# A fitted model's guesses for possibly hypothetical materials (not simulated directly)

Within ML-r²SCAN+U, trigonal Sn₃CrNb₂Se₉ in P3̄m1 is found to have a Debye temperature from the first moment of the phonon density of states of 259 K. monoclinic ZnIn₂S₂Se₂ in C2 was studied in ML-r²SCAN+rVV10, where its Debye temperature from the first moment of the phonon density of states equals 326 K. Within ML-r²SCAN+rVV10, triclinic KGdCl₄ in P1̄ is found to have a Debye temperature from the first moment of the phonon density of states of 275 K. Within ML-r2SCAN, Si3Ir7Pd2 in I4/mcm is found to have a Debye temperature from the first moment of the phonon density of states of 361 K. Within ML-r²SCAN+rVV10, rhombohedral SbTe₆I₃ in R3̄c is found to have a Debye temperature from the first moment of the phonon density of states of 167 K. HfNF in P4/nmm was studied in ML-r2SCAN, where its Debye temperature from the first moment of the phonon density of states equals 651 K. Within ML-r²SCAN+rVV10, MgZrHgP2Se8 in P-1 is found to have a Debye temperature from the first moment of the phonon density of states of 336 K. orthorhombic Y₂Pd₃Ga₄ in Cmce was studied in ML-r2SCAN, where its Debye temperature from the first moment of the phonon density of states equals 256 K. Within ML-r2SCAN, tetragonal La₂InAl₂ in P4/mbm is found to have a Debye temperature from the first moment of the phonon density of states of 257 K. Within ML-r2SCAN, EuSi6Mg6 in Immm is found to have a Debye temperature from the first moment of the phonon density of states of 431 K. Within ML-r2SCAN, orthorhombic NaHSeO₄ in P2₁2₁2₁ is found to have a Debye temperature from the first moment of the phonon density of states of 1060 K. Within ML-r²SCAN+rVV10, Ca2Bi2Se5 in P-3m1 is found to have a Debye temperature from the first moment of the phonon density of states of 241 K.